Estimates, from a fitted model

# ML-estimated hardness [GPa]
GeTlPt₅ 3.1
Eu₂Se₃O₁₂ 4.0
HgAs 1.4
Hf0.4Ni0.6ZrWC3 16
Ag₀.₀₃Bi₁.₀₂Ge₀.₀₁₆Pd₀.₉₆Pt₀.₀₀₄S₀.₀₂Se₀.₉₄ 2.8
ScO₂ 10
R3̄m La₀.₁₈Gd₀.₈₂ 0.70
YRh₃ 2.9
La₃Sn₁₀Cu₁₂Al₃ 4.7
Sc₂Ir₄Pt₂Ge 7.2